Estimates, from a fitted model

Columns: ML-estimated lattice constant c [Å]; ML-estimated melting temperature [kelvin]; ML-estimated thermal conductivity κ [W/mK]; ML-estimated bulk modulus B [GPa]
Se2HfO8 (P-3m1, trigonal): 7.81, 1013, 3.60, 54
CeGe3Pd (I4mm, tetragonal): 10.25, 1320, 16.0, 90
Ag0.22Ge0.78 (P6_3/mmc, hexagonal): 9.42, 619, 19.9, 72
Li0.65Mg5.35 (P63/mmc): 6.05, 824, 90, 33
Mg0.08Ni1.92Mo3O8 (P6_3mc, hexagonal): 10.34, 1606, 5.5, 160
In5IrDy (P4/mmm, tetragonal): 7.38, 1477, 42.7, 80
YbBi2FO4 (P4/mmm): 8.87, 1498, 1.94, 90
NdSiNO2 (P6_3/mcm, hexagonal): 8.01, 1951, 3.10, 120